Neither calculated nor measured, every value below is a machine-learned model's estimate of what the named method would find. Some random noise has been added.

The ML-predicted HSE result for the binding energy (positive if they attract) (between neutral defects) of H incorporated on the Sb sublattice neighboring W at an interstitial site (H_Sb–Wᵢ) in zinc-blende gallium antimonide (F-43m, #216) is about 1.6 eV.
[ML-predicted HSE] The pair binding energy (positive = bound) for neutral pair from neutral constituents for a pair made of interstitial nitrogen and substitutional bismuth on the oxygen site (N_i–Bi_O) in cubic Sc2O3 is 3.29 eV.
Within the ML-predicted HSE approximation, the association energy (positive = bound) for neutral defects for Hf_Zn-Znᵢ in B4 ZnO takes the value -0.16 eV.
The ML-predicted HSE result for the association energy (neutral pair from neutral constituents, energy released on pairing) of the complex formed by a tellurium-on-oxygen substitution and a platinum-on-yttrium substitution in cubic Y<sub>2</sub>O<sub>3</sub> (Ia-3, no. 206) is 2.3 eV.
Modelling the vacancy–Ba complex (V<sub>Zn</sub>–Ba<sub>Zn</sub>) in cubic ZnS with ML-predicted HSE, one finds that the E<sub>b</sub> for neutral pair from neutral constituents (> 0 is attractive) is 1.34 eV.
As for a V_As-Li_i pair in CuAu-I ordered InGaAs2 (#115, chemically ordered alloy), the complex binding energy (neutral defects, > 0 is attractive) with ML-predicted HSE comes out at 0.69 eV.
For As on C's site next to Li on Si's site in 4H-SiC (P63mc), the complex binding energy (energy cost of separating the pair) for neutral pair from neutral constituents at the ML-predicted HSE level of theory is 3.88 eV.
The ML-predicted HSE result for the binding energy (positive if they attract) (between neutral defects) of O on P's site next to interstitial W in zinc-blende GaP (F-43m) is 1.4 eV.
Property: binding energy of the complex for neutral defects (energy cost of separating the pair); system: a complex of the cobalt interstitial and the molybdenum interstitial in CuAu-type In$_{0.5}$Ga$_{0.5}$As (ordered alloy); ML-predicted HSE value: 1.4 eV.
At the ML-predicted HSE level, the binding energy (positive if they attract) (between neutral defects) for the boron–fluorine complex (B_i–F_i) in rutile TiO2 is 3.6 eV.
In the case of S on O's site next to interstitial Pd in wurtzite ZnO (P63mc), the binding energy (positive if they attract) (between neutral defects) from ML-predicted HSE is 0.0 eV.
ML-predicted HSE binding energy (neutral defects, energy released on pairing) for the Cl–Te complex (Cl_Se–Te_Se) in 2H-tungsten diselenide: 0.3 eV.
With ML-predicted HSE, the binding energy (positive if they attract) (between neutral defects) for Co on Ge's site next to Pt on Ge's site in alpha-quartz GeO2 (P3121) is 1.8 eV.
If you need the association energy (neutral pair from neutral constituents, positive = bound) for the Coᵢ-Ag_Zn complex in zinc selenide, ML-predicted HSE gives about 2.30 eV.
